- glassy Al0.6Ti0.31Si0.09O1.7: ML-r2SCAN with HSE06's shift (remark: a learned potential made the glass; this method failed a lab check) predicted E_Tauc 4.34 eV
- glassy Sc0.93Si0.07Ox: ML-r2SCAN with HSE06's shift (remark: a learned potential made the glass; this method failed a lab check) predicted E_Tauc 5.45 eV
- amorphous Mo42Nb33Si25 oxide: ML-r2SCAN with HSE06's shift (remark: a learned potential made the glass; this method failed a lab check) predicted E_Tauc 4.09 eV
- glassy GeTiOx (Ge:Ti = 96:4): ML-r2SCAN with HSE06's shift (remark: a learned potential made the glass; this method failed a lab check) predicted E_Tauc 4.96 eV
- glassy Al0.53Si0.23La0.17Sc0.07O1.61: ML-r2SCAN with HSE06's shift (remark: a learned potential made the glass; this method failed a lab check) predicted E_Tauc 6.36 eV
- glassy Ta0.67Si0.2Hf0.09Ti0.04O2.33: ML-r2SCAN with HSE06's shift (remark: a learned potential made the glass; this method failed a lab check) predicted E_Tauc 4.74 eV
- amorphous Nb85Bi15 oxide: ML-r2SCAN with HSE06's shift (remark: a learned potential made the glass; this method failed a lab check) predicted E_Tauc 4.01 eV
- glassy Se0.46Te0.39Ge0.15: ML-r2SCAN with HSE06's shift (remark: a learned potential made the glass; this method failed a lab check) predicted E_Tauc 0.98 eV
- glassy Te0.84Se0.11Ge0.05: ML-r2SCAN with HSE06's shift (remark: a learned potential made the glass; this method failed a lab check) predicted E_Tauc 0.54 eV
- glassy Hf0.81Ti0.1Ta0.09Ox: ML-r2SCAN with HSE06's shift (remark: a learned potential made the glass; this method failed a lab check) predicted E_Tauc 4.45 eV
- amorphous Y38Si35Sr20P7 oxide: ML-r2SCAN with HSE06's shift (remark: a learned potential made the glass; this method failed a lab check) predicted E_Tauc 6.12 eV
- glassy La0.55Y0.27Zr0.12Hf0.06O1.59: ML-r2SCAN with HSE06's shift (remark: a learned potential made the glass; this method failed a lab check) predicted E_Tauc 5.15 eV
- glassy hafnium lanthanum gallium aluminum oxynitride (Hf0.66La0.18Ga0.09Al0.07O0.822N0.672): ML-r2SCAN with HSE06's shift (remark: a learned potential made the glass; this method failed a lab check) predicted E_Tauc 3.38 eV
- glassy silicon zirconium boron oxynitride (Si0.65Zr0.24B0.11O1.097N0.565): ML-r2SCAN with HSE06's shift (remark: a learned potential made the glass; this method failed a lab check) predicted E_Tauc 4.02 eV
- amorphous Fe65Na21B14 oxide: ML-r2SCAN with HSE06's shift (remark: a learned potential made the glass; this method failed a lab check) predicted E_Tauc 3.96 eV
- glassy titanium-aluminum-selenium (20 at.% Ti, 10 at.% Al and 70 at.% Se): ML-r2SCAN with HSE06's shift (remark: a learned potential made the glass; this method failed a lab check) predicted E_Tauc 1.58 eV
- glassy silicon zirconium oxynitride (Si0.84Zr0.16O0.615N0.923): ML-r2SCAN with HSE06's shift (remark: a learned potential made the glass; this method failed a lab check) predicted E_Tauc 3.68 eV
- amorphous Hf52La41Zr7 oxide: ML-r2SCAN with HSE06's shift (remark: a learned potential made the glass; this method failed a lab check) predicted E_Tauc 5.39 eV
- glassy Se0.54Ge0.18Sb0.16In0.12: ML-r2SCAN with HSE06's shift (remark: a learned potential made the glass; this method failed a lab check) predicted E_Tauc 0.97 eV
- amorphous Si55Co29P16 oxide: ML-r2SCAN with HSE06's shift (remark: a learned potential made the glass; this method failed a lab check) predicted E_Tauc 4.68 eV
- glassy antimony-selenium (20 at.% Sb and 80 at.% Se): ML-r2SCAN with HSE06's shift (remark: a learned potential made the glass; this method failed a lab check) predicted E_Tauc 1.23 eV
- amorphous Zr76Si24 oxide: ML-r2SCAN with HSE06's shift (remark: a learned potential made the glass; this method failed a lab check) predicted E_Tauc 5.27 eV
- glassy Si0.52La0.44Ta0.04O1.8: ML-r2SCAN with HSE06's shift (remark: a learned potential made the glass; this method failed a lab check) predicted E_Tauc 6.08 eV
- glassy silicon boron titanium oxynitride (Si0.72B0.17Ti0.11O0.898N0.678): ML-r2SCAN with HSE06's shift (remark: a learned potential made the glass; this method failed a lab check) predicted E_Tauc 3.64 eV
- glassy S0.91As0.09: ML-r2SCAN with HSE06's shift (remark: a learned potential made the glass; this method failed a lab check) predicted E_Tauc 2.43 eV
- glassy Pb0.39Ta0.33Ti0.28O1.78: ML-r2SCAN with HSE06's shift (remark: a learned potential made the glass; this method failed a lab check) predicted E_Tauc 3.86 eV
- amorphous P75Si25 oxynitride with 50% N: ML-r2SCAN with HSE06's shift (remark: a learned potential made the glass; this method failed a lab check) predicted E_Tauc 5.23 eV
- amorphous Ta47Ni38Hf15 oxide: ML-r2SCAN with HSE06's shift (remark: a learned potential made the glass; this method failed a lab check) predicted E_Tauc 4.62 eV
- amorphous Hf85Y15 oxynitride with 22% N: ML-r2SCAN with HSE06's shift (remark: a learned potential made the glass; this method failed a lab check) predicted E_Tauc 3.86 eV
- glassy Zr0.52Bi0.48Ox: ML-r2SCAN with HSE06's shift (remark: a learned potential made the glass; this method failed a lab check) predicted E_Tauc 3.61 eV
- glassy silicon lanthanum oxynitride (Si0.71La0.29O1.237N0.412): ML-r2SCAN with HSE06's shift (remark: a learned potential made the glass; this method failed a lab check) predicted E_Tauc 5.06 eV
- glassy In0.59Zn0.28W0.13O1.56: ML-r2SCAN with HSE06's shift (remark: a learned potential made the glass; this method failed a lab check) predicted E_Tauc 2.87 eV